Surrogate-model predictions

estimated HSE06 hybrid DFT run on wurtzite ZnO (P63mc), Ag on Zn's site next to Hf on Zn's site finished: binding energy (positive if they attract) (Fermi level at the valence band's top) = -0.03 eV
ML-estimated r2SCAN meta-GGA run on GaN (P63mc), Ru migration by the interstitial mechanism, wurtzite, charge 0 finished: migration barrier = 1.28 eV
ML-predicted r2SCAN meta-GGA run on ordered ferroelectric Hf0.5Zr0.5O2, Ta_i diffusion, q=+2 finished: migration barrier = 2.32 eV
estimated HSE06 hybrid DFT run on rutile SnO2 (P42/mnm), Ga–As defect pair (Ga_Sn–As_O) finished: binding energy (positive if they attract) (As_O(+5) + Ga_Sn(-1) → As_O–Ga_Sn(+4)) = 3.4 eV
estimated HSE06 hybrid DFT run on beta-Ga2O3 (C2/m), Sc–Mo defect pair (Sc_Ga–Mo_Ga) (remark: shallow levels aren't counted) finished: transition level above valence band (+2/+1) = 2.04 eV
ML-HSE06 hybrid DFT run on polar orthorhombic HfO2, Pd_i diffusion, q=+1 finished: migration barrier = 1.73 eV
ML-estimated HSE06 hybrid DFT run on α-quartz SiO2 (P3221), interstitial Li next to interstitial N finished: binding energy (positive if they attract) (Li_i(-1) + N_i(-1) → Li_i–N_i(-2)) = 0.13 eV
surrogate r2SCAN meta-GGA run on W (Im-3m), Ge migration by the vacancy mechanism, bcc, on W's site, paired with a vacancy of W finished: migration barrier = 2.16 eV
estimated HSE06 hybrid DFT run on hexagonal La2O3, Fe–Ga defect pair (Fe_i–Ga_La) (remark: shallow levels aren't counted) finished: transition level above valence band (0/-2) = 4.33 eV
surrogate HSE06 hybrid DFT run on diamond cubic Si (Fd-3m), P on Si's site next to interstitial C finished: binding energy (positive if they attract) (P_Si(+1) + C_i(0) → P_Si–C_i(+1)) = 0.42 eV
ML-HSE06 hybrid DFT run on tetragonal ZrO2, Pd_i diffusion, q=0 finished: migration barrier = 1.49 eV
estimated HSE06 hybrid DFT run on bixbyite Y2O3, Mn–Fe defect pair (Mn_i–Fe_i) finished: binding energy (positive if they attract) (Fe_i(+2) + Mn_i(+3) → Fe_i–Mn_i(+5)) = -1.32 eV
ML-estimated HSE06 hybrid DFT run on 4H-SiC, Fe–Ga defect pair (Fe_i–Ga_Si) finished: binding energy (positive if they attract) (Ga_Si(-1) + Fe_i(0) → Ga_Si–Fe_i(-1)) = 0.13 eV
surrogate HSE06 hybrid DFT run on alpha-SnO, Y–Mg defect pair (Y_Sn–Mg_Sn) finished: binding energy (positive if they attract) (Mg_Sn(0) + Y_Sn(+1) → Mg_Sn–Y_Sn(+1)) = 0.09 eV
ML-HSE06 hybrid DFT run on InGaZnO4 (P2/m), Sn–Mg defect pair (Sn_Ga–Mg_In), ordered arrangement of the alloy atoms (remark: shallow levels aren't counted) finished: transition level above valence band (+1/0) = 0.16 eV
ML-estimated HSE06 hybrid DFT run on rhombohedral LaAlO3, Hf–Ca defect pair (Hf_Al–Ca_La) finished: binding energy (positive if they attract) (Ca_La(+1) + Hf_Al(+1) → Ca_La–Hf_Al(+2)) = 0.06 eV
estimated r2SCAN meta-GGA run on cuprite Cu2O, interstitial vanadium diffusion, q=0 finished: migration barrier = 0.65 eV
ML-HSE06 hybrid DFT run on wurtzite AlN (P63mc), Co–Be defect pair (Co_i–Be_Al) finished: binding energy (positive if they attract) (Be_Al(0) + Co_i(+2) → Be_Al–Co_i(+2)) = 1.88 eV
surrogate HSE06 hybrid DFT run on 2H-MoS2, Cl–Al defect pair (Cl_S–Al_Mo) finished: binding energy (positive if they attract) (between neutral defects) = 1.91 eV
estimated HSE06 hybrid DFT run on 2H-WS2 (P63/mmc), Ti–Ta defect pair (Ti_W–Ta_W) finished: binding energy (positive if they attract) (between neutral defects) = -0.05 eV
ML-predicted r2SCAN meta-GGA run on Y3Al5O12 (Ia-3d), N migration by the interstitial mechanism, garnet, charge -3 finished: migration barrier = 1.38 eV
ML-HSE06 hybrid DFT run on α-Al2O3 (R-3c), Nb on Al's site next to interstitial N (remark: shallow levels aren't counted) finished: transition level above valence band (-2/-3) = 8.05 eV
surrogate HSE06 hybrid DFT run on quartz-type GeO2, vacancy–S defect pair (Vac_O–S_O) (remark: shallow levels aren't counted) finished: transition level above valence band (+2/0) = 2.66 eV
estimated r2SCAN meta-GGA run on fcc Ir, vacancy-assisted diffusion of substitutional Au on Ir sites finished: migration barrier = 2.39 eV
surrogate r2SCAN meta-GGA run on zinc-blende BAs, N_i diffusion, q=-3 finished: migration barrier = 1.88 eV
surrogate HSE06 hybrid DFT run on fluorite CeO2, Se–F defect pair (Se_O–F_O) finished: binding energy (positive if they attract) (F_O(+1) + Se_O(+6) → F_O–Se_O(+7)) = -0.47 eV
estimated HSE06 hybrid DFT run on zinc-blende Si0.5Ge0.5 (F-43m), Cr–Sn defect pair (Cr_i–Sn_Si), ordered arrangement of the alloy atoms finished: binding energy (positive if they attract) (Sn_Si(0) + Cr_i(+2) → Sn_Si–Cr_i(+2)) = 0.09 eV
ML-estimated HSE06 hybrid DFT run on rhombohedral YOF, As_i diffusion, q=-1 finished: migration barrier = 1.13 eV
surrogate HSE06 hybrid DFT run on 3C-GaP, H–In defect pair (H_i–In_Ga) finished: binding energy (positive if they attract) (In_Ga(0) + H_i(-1) → In_Ga–H_i(-1)) = 0.09 eV
ML-estimated HSE06 hybrid DFT run on bixbyite In2O3 (Ia-3), interstitial Co next to interstitial Ni finished: binding energy (positive if they attract) (Fermi level at mid-gap) = -1.28 eV
ML-estimated HSE06 hybrid DFT run on zinc-blende InP, Te–C defect pair (Te_P–C_P) finished: binding energy (positive if they attract) (C_P(-1) + Te_P(+1) → C_P–Te_P(0)) = 0.39 eV
ML-predicted r2SCAN meta-GGA run on fcc Ni, vacancy-assisted diffusion of substitutional Ru on Ni sites finished: migration barrier = 1.44 eV